Estimates, from a fitted model

Columns: ML-estimated C33 [gigapascals]; ML-estimated thermal conductivity λ [W/(m K)]
Be₁.₂O₄SiZn₀.₈: 320 8
BaCrO2: 150 2.9
EuClF: 76 1.9
hexagonal CdPd₂ (space group P6₃/mmc): 220 77
Al₀.₉Sc₀.₁As: 120 10
Cr₃In: 190 8
Al₂In: 100 140
KAgSeO₄: 59 1.0
Hg₀.₃Mg₀.₇: 90 42
KC₆: 63 62
AlSe (aluminum monoselenide): 32 14
BaNa2Nb2CdO8: 150 1.4
Li₀.₇₅K₀.₂₅NbO₃: 220 2.8
Cr₅B₂C: 450 23
Ga₀.₀₁Bi₀.₉₉: 43 9
BaCo2N9: 66 3.2
As₀.₄P₀.₆: 49 12
BaSrF₄: 100 3.6
rhombohedral Pr₆WO₁₂ (space group R-3): 240 1.8
GdMnAl4Ge2 (space group R-3m): 160 13
NaV₂CrO₇: 140 3.0
CsHg₃Br₆: 28 0.26
MoAs (molybdenum monoarsenide): 390 32
Rb3Fe2F9 (space group P63/mmc): 62 2.1